Provenance: each value below was estimated by a machine-learned model emulating the named method, and none was calculated or measured. Some random noise has been added.

In ML-HSE06, the interstitial-to-cluster binding energy associated with the Au_i defect attached to the dopant-decorated vacancy SV in Ge (remark: all defects neutral) is 4.4 eV.
In ML-HSE06, the pair binding strength (energy by which the neutral pair lies below its separate neutral constituents) associated with the nearest-neighbour pair of substitutional Pd on the Si site and the Zn interstitial in Si (Fd-3m) is 1.9 eV.
The predicted neutral-state binding energy for the W-on-Ge substitution and one Ca atom in place of a host Ge atom side by side in germanium, using ML-HSE06, is about 2.00 eV.
The entry for an interstitial O atom trapped by a vacancy whose nearest neighbours include three Be in germanium records the ML-HSE06 attachment energy (one extra neutral interstitial joining a neutral cluster, positive if bound) as 3.3 eV.
In the case of SiGe, ordered as zinc blende (the real alloy is random) containing one Fe atom in place of a host Ge atom and the Fe-on-Si substitution as nearest neighbours, the pair binding energy (neutral charge states, negative if unbound) from ML-HSE06 is 1.2 eV.
Using ML-HSE06, we find that the neutral-pair binding energy (positive when the pair is more stable than its separate neutral parts) for substitutional W and P on a host lattice site in adjacent positions in the Ge lattice is 1.38 eV.
Turning to the 1NN complex of W on the Ge sublattice with substitutional Na on the Ge site in SiGe (F-43m), the ML-HSE06 neutral-pair binding energy amounts to 1.1 eV.
For a complex of one vacancy and two Ge on adjoining lattice sites in silicon after capturing a single Ta interstitial, ML-HSE06 gives the neutral-interstitial binding energy as 3.17 eV.
With exchange and correlation described by ML-HSE06, the complex binding energy (sum of the two neutral formation energies minus that of the neutral pair) for substitutional Ag on the Si site paired with substitutional H on the Si site at nearest-neighbour distance in SiGe (F-43m) is about 1.33 eV.
With exchange and correlation described by ML-HSE06, the interstitial trapping energy for the complex formed when Nb at an interstitial site joins a vacancy whose nearest neighbours include three Al in silicon (remark: all defects neutral) is 2.23 eV.
Question: For SiGe, ordered as zinc blende (the real alloy is random) containing the S_i defect and As at a site normally held by Si as nearest neighbours (remark: all defects neutral), what is the defect-defect binding energy in ML-HSE06? Answer: 0.66 eV.
Here the neutral-pair binding energy for Mn on the Si sublattice in the first coordination shell of P substituting for Si in silicon is given by ML-HSE06 as about 1.83 eV.
The ML-HSE06 interstitial binding energy (relative to the existing neutral cluster and a distant neutral interstitial, positive if bound) for interstitial N trapped by a single Si2V defect in germanium is 3.78 eV.
For a single Pt interstitial and Ru on a host lattice site in adjacent positions in the silicon lattice, we find the ML-HSE06 pair binding strength (energy by which the neutral pair lies below its separate neutral constituents) to be about 1.84 eV.
ML-HSE06 predicts the incremental binding energy (separate cluster and interstitial minus the combined complex, all neutral) for a cluster of two Mg substituted next to a vacancy in germanium with O at an interstitial site attached to be about 2.70 eV.
Applied to a pair of adjacent defects in SiGe comprising Pt occupying one Si site and the Ta_i defect, ML-HSE06 gives the binding energy (drop in energy from two distant neutral defects to one neutral pair) as 1.6 eV.
We consider the Se3V complex in germanium (remark: all defects neutral), for which the ML-HSE06 total vacancy-dopant binding energy is 6.5 eV.
